According to ML-r2SCAN, Ga2S3 (space group I41/amd) has a mean linear thermal expansion at 300 K of 11.0 ppm/K.